Neural-network predictions for possibly hypothetical materials (not calculations).

| compound | symmetry | method | remark | highest optical phonon frequency at Γ [cm⁻¹] |
|---|---|---|---|---|
| K$_3$Rb$_2$SrNpO$_8$ | Pm | ML-r²SCAN | without LO-TO splitting | 705 |
| AuBH$_4$ | P3m1 | ML-r²SCAN | without LO-TO splitting | 2866 |
| ZnCa$_2$CoF$_8$ | P2/m | ML-r2SCAN+U | without LO-TO splitting | 472 |
| Sr$_4$GdO(BO$_3$)$_3$ | Cm | ML-r²SCAN | without LO-TO splitting | 1343 |
| Ce(LaO3)F | P-62c | ML-r2SCAN+U | without LO-TO splitting | 567 |
| MgMn$_2$Si$_4$O$_{12}$ | P$\bar{1}$ | ML-r2SCAN+U | without LO-TO splitting | 1150 |
| K$_9$Na$_3$Sb$_4$S$_{16}$ | Pm | ML-HSEsol | without LO-TO splitting | 419 |
| Cs$_{16}$U$_7$VBr$_{35}$F$_{11}$ | Cm | ML-r2SCAN+U | without LO-TO splitting | 385 |
| VPtP | P21212 | ML-r²SCAN | without LO-TO splitting | 415 |
| Au$_3$VTeS$_3$ | P2$_1$2$_1$2$_1$ | ML-r²SCAN | without LO-TO splitting | 448 |
| Li$_6$PS$_5$At | Cc | ML-r²SCAN | without LO-TO splitting | 561 |
| Hf$_3$VGa$_2$O$_8$ | Pm | ML-r²SCAN | without LO-TO splitting | 713 |
| Ca3GaSn12 | P4/mmm | ML-r²SCAN | without LO-TO splitting | 179 |
| B$_3$AsSe$_2$ | P$\bar{3}$m1 | ML-r2SCAN+rVV10 | without LO-TO splitting | 925 |
| Zn$_4$SiGe$_3$As$_2$P$_6$ | P2$_1$ | ML-r2SCANh | without LO-TO splitting | 454 |
| BaRaSr$_3$CaS$_3$O$_3$ | C2/m | ML-r2SCAN+rVV10 | without LO-TO splitting | 415 |